Formula & Space group & Case & Functional & Remark & Result \\
\hline
La$_{2}$Si$_{2}$O$_{7}$ & P$\bar{1}$, no. 2 & neutral point defect v$_{O}$, O-rich & ML-r²SCAN & - & energy of formation 5.51 eV \\
MgMn$_{2}$ZnN$_{2}$O$_{8}$ & Pma2, no. 28 & - & ML-r²SCAN+U & without LO-TO splitting & ω$_{max}$(Γ) 1421 cm⁻¹ \\
Ta24Ni3IrRh8 & P-1 & (21-1) surface & ML-RPBE & - & RPBE-calculated hydrogen adsorption energy ΔE_H* -0.86 eV \\
film of CuPd (110) on YTaO$_{4}$ ($\bar{1}$11) (M′-fergusonite structure) & - & - & ML-r²SCAN+rVV10 with HSE06 band edges & - & E$_{c}$ − E$_{F}$ at the interface 2.15 eV \\
(011) SrIn$_{2}$SnS$_{4}$ surface & C222$_{1}$, no. 20 & - & ML-r²SCAN & - & ionization energy 4.93 eV \\
Cd$_{0.5625}$Zn$_{0.4375}$Se–Ga$_{0.0625}$Al$_{0.9375}$As heterointerface on a (001) InP substrate & - & - & ML-HSE06 + spin-orbit coupling & this method failed a lab check & valence band lineup (Zn$_{0.4375}$Cd$_{0.5625}$Se measured from Al$_{0.9375}$Ga$_{0.0625}$As) -0.56 eV \\
TiPt$_{6}$Zn & P4/mmm, no. 123 & - & ML-r²SCAN & - & estimated bandgap energy 0.00 eV \\
ScHfTiB$_{6}$ & P$\bar{6}$m2, no. 187 & - & ML-r²SCAN+rVV10 & - & estimated bandgap energy 0.00 eV \\
Ba$_{4}$Mn$_{7}$NiN$_{8}$ & Pna2$_{1}$, no. 33 & neutral point defect v$_{N}$, N-rich & ML-r²SCAN & - & energy of formation 1.78 eV \\
Ni6AlSn & P4/mmm & - & ML-r²SCAN & - & bulk modulus B$_{0}$ 194 GPa \\
Cu$_{10}$Sn$_{5}$Te$_{9}$Se$_{6}$ & P4$_{2}$/mcm, no. 132 & - & ML-r²SCAN & - & rigidity modulus 20.7 GPa \\
Mg$_{3}$Cd$_{9}$Te$_{4}$Se$_{8}$ & C222$_{1}$, no. 20 & - & ML-r²SCAN+rVV10 & without LO-TO splitting & ω$_{max}$(Γ) 294 cm⁻¹ \\
ErSi on ZnSe(110) & - & - & ML-r²SCAN & - & interface energy -1.13 J/m^2 \\
CsCl-type PrMg (100)/tetragonal SnF$_{4}$ (001) contact & - & - & ML-r²SCAN+rVV10 with HSE06 band edges & this method failed a lab check; 4f levels left out & E$_{c}$ − E$_{F}$ at the interface -0.12 eV \\
(01$\bar{1}$8) Ca$_{2}$Sc$_{2}$O$_{5}$ surface & R$\bar{3}$m, no. 166 & - & ML-r²SCAN & - & γ$_{surf}$ 1.02 J/m^2 \\
(001) LaSrNTe surface & P4/nmm, no. 129 & - & ML-r²SCAN+rVV10 & - & γ$_{surf}$ 0.39 J/m^2 \\
Ce$_{4}$Y$_{2}$Ga$_{15}$Cu$_{3}$ & Cmc2$_{1}$, no. 36 & - & ML-r²SCAN & - & ħω_p 2.24 eV \\
Ga$_{0.9375}$Al$_{0.0625}$N–ZnO heterointerface on a (0001) GaN substrate & - & - & ML-HSE06 + spin-orbit coupling & this method failed a lab check & conduction band lineup (ZnO measured from Al$_{0.0625}$Ga$_{0.9375}$N) -0.46 eV \\
TaRuTe$_{4}$ bilayer & - & - & ML-r²SCAN+rVV10 & this method failed a lab check & work of separation W$_{sep}$ 0.365 J/m^2 \\
Lu5Si3 on AlGaSb2(001) & - & - & ML-r²SCAN with HSE06 band edges & this method failed a lab check & E$_{c}$ − E$_{F}$ at the interface 0.28 eV \\
La$_{5}$Si$_{4}$As$_{2}$BrO$_{17}$ & P$\bar{1}$, no. 2 & - & ML-GW (G₀W₀@r²SCAN) & - & estimated bandgap energy 5.69 eV \\
TiNbMo$_{2}$ & P4/mmm, no. 123 & Mo–Ti antisite pair, charge: 0 & ML-r²SCAN & - & defect formation energy E$_{form}$ of a closely spaced antisite pair -0.13 eV \\
K$_{15}$Sb$_{3}$Ru$_{2}$O$_{9}$ & I4cm, no. 108 & - & ML-r²SCAN+rVV10 & - & effective mass of electrons 8.2 m_e \\
La$_{2}$Zr$_{2}$O$_{7}$ & C2/m, no. 12 & - & ML-r²SCAN & - & electronic contribution to the dielectric constant from r2SCAN 3.57 \\